Task: estimate the ML-r²SCAN+rVV10 result for TiAl(101) in contact with ZnGa$_{2}$O$_{4}$(001) (remark: this method failed a lab check).
Answer: contact angle θ 90 degrees

Task: estimate the ML-r²SCAN+rVV10 result for CoAl(110) in contact with α-cristobalite-structured SiO$_{2}$(101) (remark: this method failed a lab check).
Answer: contact angle θ 153 degrees

Q: What does ML-r²SCAN+rVV10 give for Ta(110) in contact with VN(001) (remark: this method failed a lab check)?
A: The contact angle θ is 83 degrees.

Task: estimate the ML-r²SCAN+rVV10 result for Ni(001) in contact with β-gallia-structured Ga$_{2}$O$_{3}$(100) (remark: this method failed a lab check).
Answer: contact angle θ 125 degrees

Task: estimate the ML-r²SCAN+rVV10 result for Os(0001) on KCl(001) (rock salt structure) (remark: this method failed a lab check).
Answer: contact angle θ 152 degrees

Task: estimate the ML-r²SCAN+rVV10 result for Rh(111) in contact with Hf-terminated SrHfO$_{3}$(010) (remark: this method failed a lab check).
Answer: contact angle θ 114 degrees

Task: estimate the ML-r²SCAN+rVV10 result for Nb(110) in contact with LiNbO$_{3}$(11$\bar{2}$0) (remark: this method failed a lab check).
Answer: contact angle θ 88 degrees

Q: What does ML-r²SCAN+rVV10 give for Al3Sc(111) on ZnWO4(010) (wolframite structure) (remark: this method failed a lab check)?
A: The contact angle θ is 99 degrees.